Values estimated by a neural network for possibly hypothetical materials (not first-principles results).

* Ba16Cu15GaO24 [Cm, #8]: ML-DFT-r2SCAN Debye temperature from the mean phonon frequency 440 K
* HfPdAl [C2, #5]: ML-DFT-r2SCAN Debye temperature from the mean phonon frequency 334 K
* SnCaF6 [R-3, #148]: ML-r2SCAN+U Debye temperature from the mean phonon frequency 520 K
* PrClF2 [Pnma, #62]: ML-r2SCAN+rVV10 Debye temperature from the mean phonon frequency 424 K
* ordered InSb0.125As0.875 [F-43m, #216]: ML-r2SCAN+rVV10 Debye temperature from the mean phonon frequency 272 K
* RbErS2 [R-3m, #166]: ML-r2SCAN+rVV10 Debye temperature from the mean phonon frequency 308 K
* KSr2(PO4)3 [R-3c, #167]: ML-DFT-r2SCAN Debye temperature from the mean phonon frequency 845 K
* Na10Cd5Ge5Te8S12 [P1]: ML-DFT-r2SCAN Debye temperature from the mean phonon frequency 300 K
* Sr3Sc2Ta6Ni4O26 [Pc, #7]: ML-r2SCAN+U Debye temperature from the mean phonon frequency 663 K
* Al2HgBiSb2P [P-31m, #162]: ML-DFT-r2SCAN Debye temperature from the mean phonon frequency 314 K
* Mo2TeSeO2 [P3m1]: ML-r2SCAN+rVV10 Debye temperature from the mean phonon frequency 530 K
* Sn23C6 [Fm-3m]: ML-DFT-r2SCAN Debye temperature from the mean phonon frequency 365 K